The following values are all machine-learning estimates of the named functional's results, rather than calculations or measurements. Some random noise has been added.

When the Cu(001)/CaF2(111) (fluorite structure) stack with a sheet density of 7.9e14 Mn atoms per cm² between the layers (remark: this method failed a lab check: a work of adhesion's change between two substrates) is treated with ML-estimated r2SCAN+rVV10, the work of adhesion (energy per area to part the interface into relaxed surfaces, leaving the impurity where the energy is lower) is 1.00 J/m².
This section concerns the Li interstitial at the Sr5Ge3/SiGe(001) interface (remark: an idealized interface), whose best-site segregation energy in ML-estimated r2SCAN is -0.4 eV.
The relaxed interfacial work of separation for an overlayer of Rh(001) on SiO2(0001) (quartz structure) with an amount of N equivalent to 1/2 ML at the buried interface (remark: this method failed a lab check: a work of adhesion's change between two substrates), according to ML-estimated r2SCAN+rVV10, is 0.26 J/m².
Within ML-estimated r2SCAN, the minimum segregation energy (interface minus semiconductor interior, at the most favourable site) for a substitutional P atom at the interface that Si(001) forms with CuAl (relaxed from COD 9017528) (remark: an idealized interface) comes to -1.2 eV.
With exchange and correlation described by ML-estimated r2SCAN+rVV10, the work of separation after relaxation for the Sb(0001)/wurtzite-type AlN(11-20) boundary decorated with B at 0.43 monolayer coverage (remark: this method failed its lab check) is 0.8 J/m2.
The predicted pair stabilization energy (energy saved by combining two neutral defects into a neutral complex) for Co on a host lattice site with Au at a site normally held by Ge as its nearest neighbour in Ge, using ML-estimated HSE06, is 0.4 eV.
Note that the ML-estimated r2SCAN dopant segregation energy (best interface site relative to the semiconductor interior, negative if the interface is preferred) for an interface between ScB2 and Si(001) containing substitutional As (remark: an idealized interface) is about -1.1 eV.
Our ML-estimated HSE06 estimate of the binding energy (drop in energy from two distant neutral defects to one neutral pair) for an extra Co atom between lattice sites directly beside the N-on-O substitution in rutile TiO2 is 3.0 eV.
In the ML-estimated HSE06 description of Fe substituting for Si with Y on the Si sublattice as its nearest neighbour in SiGe (F-43m), the pair binding energy (energy of the isolated neutral defects minus that of the neutral pair) is about 0.9 eV.
Note that the ML-estimated r2SCAN bulk-to-interface segregation energy for a single Ga atom replacing Si at the interface of NbNi3 (relaxed from COD 1522733) on Si(001) (remark: an idealized interface) is -1.0 eV.
We consider Be at a site normally held by In paired with the Si_O substitutional defect at nearest-neighbour distance in bixbyite In2O3, for which the ML-estimated HSE06 defect-pair binding energy (all species neutral, positive for attraction) is 4.0 eV.
In this work, the interstitial binding energy (relative to the existing neutral cluster and a distant neutral interstitial, positive if bound) for the defect in germanium made by adding an interstitial Zn atom to a vacancy with one Se on neighbouring lattice sites at the ML-estimated HSE06 level is 4.00 eV.
For a system consisting of a complex of one Li atom in an interstitial position and Sn substituting for Zn at nearest-neighbour separation in zinc-blende ZnTe (remark: all defects neutral), the ML-estimated HSE06 binding energy is about 0.7 eV.
